Formula, Space group, System, Functional, Result
Sc4Zn4As3PdAu4, No. 216, -, ML-r²SCAN, transverse contraction ratio 0.401
La3Sc5O12, No. 230, "neutral scandium monovacancy, scandium-rich environment", ML-r²SCAN, unrelaxed formation energy E_f 15.2 eV
Pt2Al, I-4m2, -, ML-r²SCAN, shear sound velocity 2.26 km s⁻¹
PdZr2S4, No. 8, -, ML-r²SCAN+rVV10 and r²SCAN, electron Fröhlich parameter α_e 0.59
Ta2Ni(110)/copper gallium sulfide (101) stack, -, -, ML-r²SCAN+rVV10, interfacial dipole -0.95 eV
Sr2PbTaO6, P21/c, -, ML-r²SCAN shifted to the HSE06 gap, direct optical absorption coefficient α at λ = 589 nm 3.8 per μm
Ca6Sb2Te3, C2/m, -, ML-r²SCAN+rVV10, widest phononic band gap 7 1/cm
SrPtIr6, No. 123, -, ML-r²SCAN, DOS at the Fermi level (SOC included) 0.96 per eV per atom
ordered TaW0.5Mo1.5, No. 166, -, ML-r²SCAN, absorptive part of the interband relative permittivity at 0.75 eV 35.8
La2CePd4Ge3, No. 115, -, ML-r²SCAN, "absorption cross section per particle volume (C_abs/V) for a small sphere immersed in water, 700 to 1350 nm 6.99 μm²/μm³"
La2Sn, No. 166, -, ML-r²SCAN, absorptive part of the interband relative permittivity at 0.5 eV 38.4
RbTmO2, No. 166, -, ML-r²SCAN shifted to the HSE06 gap, index of refraction at 589 nm for light polarized perpendicular to the c-axis 1.87